Estimates, from a fitted model

For each compound: ML-estimated high-frequency dielectric constant; ML-estimated modulus of rigidity [GPa]; ML-estimated enthalpy of formation [eV/atom]; ML-estimated thermal conductivity [W/(m K)]
RbAl(MoO4)2, 3.11, 21, -2.36, 2.60
PrTaO4, 4.56, 71, -3.52, 2.54
Sr3H2F4, 2.49, 33, -3.01, 3.04
AsP2S6, 5.4, 9, -0.24, 2.25
Ba3WN4 (Pmn21, #31), 5.4, 27, -1.05, 2.34
P2GeS6, 5.2, 9, -0.33, 2.84
I4/mmm Ho2CuO4, 5.8, 69, -3.04, 6.4
S0.03Cu0.97O, 6.3, 31, -0.82, 4.76